These notes report only estimates from a machine-learned model of what the named methods would give, not calculations or measurements. Some random noise has been added.

Density functional theory with ML-estimated r2SCAN+rVV10 puts the relaxed interfacial work of separation for the Cu(001)/HfO2(110) (polar orthorhombic hafnia structure) interface with 6.8 atoms/nm² of S (remark: this method failed a lab check: a work of adhesion's change between two substrates) at 0.76 J/m2.
Checked the ML-estimated HSE06 pair binding energy (energy of the isolated neutral defects minus that of the neutral pair) for a single Ta atom replacing Ga in the first coordination shell of one As atom in place of a host P atom in zinc-blende GaP and got 0.2 eV.
For a complex of a single Ti interstitial and the Re_Hf substitutional defect at nearest-neighbour separation in HfO2 (Pca21), we find the ML-estimated HSE06 neutral binding energy (referenced to the two isolated neutral defects, positive if pairing is favoured) to be 6.1 eV.
For reference, the ML-estimated r2SCAN interfacial segregation energy (energy at the preferred interface site, taking the semiconductor interior as zero) for As substituting for Ge at an interface site in the La (fcc)/Ge(110) stack (remark: an idealized interface) is -1.5 eV.
When the nearest-neighbour configuration of Li at an interstitial site and substitutional Br on the Si site in SiGe, ordered as zinc blende (the real alloy is random) is treated with ML-estimated HSE06, the pair dissociation energy (energy needed to split the neutral pair into isolated neutral defects) is about 1.24 eV.
We consider an interface holding 5.9 atoms of H per square nanometre between Ta(110) and Sc2O3(110) (bixbyite structure) (remark: this method failed a lab check: a work of adhesion's change between two substrates), for which the ML-estimated r2SCAN+rVV10 relaxed work of adhesion is 1.6 J/m2.
Using ML-estimated r2SCAN, we find that the interface segregation energy for C on a host lattice site at the Si(110) face beneath a layer of HfGe (remark: an idealized interface) is -1.3 eV.
For the overall cluster binding energy (all species neutral, positive when more stable than the fully separated parts) of a vacancy decorated with two Sn and one S on adjacent substitutional sites in Si (Fd-3m), ML-estimated HSE06 yields 4.37 eV.
Note that the ML-estimated r2SCAN segregation energy (dopant energy at the best interface site minus that inside the semiconductor) for one Ru atom in an interstitial position at the boundary between Si(111) and a film of Zr2Si (remark: an idealized interface) is -2.0 eV.
With the ML-estimated HSE06 functional, the binding energy (energy released when two neutral defects form a neutral pair) for one W atom in an interstitial position and an extra Al atom between lattice sites in adjacent positions in the TiO2 (P42/mnm) lattice works out to -0.74 eV.
Within ML-estimated HSE06, the pair binding energy (energy of the isolated neutral defects minus that of the neutral pair) for the nearest-neighbour configuration of an extra Zn atom between lattice sites and substitutional N on the Ge site in SiGe comes to about 2.70 eV.
For a system consisting of the N_i defect and Mg on a host lattice site on neighbouring sites in silicon (remark: all defects neutral), the ML-estimated HSE06 binding energy is 2.1 eV.
In ML-estimated HSE06, the defect-pair binding energy associated with substitutional S on the O site directly beside substitutional Sn on the Zn site in wurtzite ZnO (remark: all defects neutral) is -0.1 eV.
ML-estimated HSE06 predicts the pair stabilization energy (energy saved by combining two neutral defects into a neutral complex) for SiGe (F-43m) containing a single vanadium interstitial and the P-on-Ge substitution as nearest neighbours to be 0.4 eV.
ML-estimated r2SCAN | Nb(110)/TiN(001) (rock salt structure) with an amount of H equivalent to 0.33 ML between film and substrate (remark: not checked against measurements) | separation energy per unit area (after relaxation, impurity kept on the side that minimizes the energy) | 1.8 J/m²
ML-estimated r2SCAN+rVV10 predicts the relaxed separation energy per unit area for a film of Ga(010) on TiO2(110) (rutile structure) with S at a coverage of 0.78 ML at the interface (remark: this method failed a lab check: a work of adhesion's change between two substrates) to be about 0.79 J/m2.
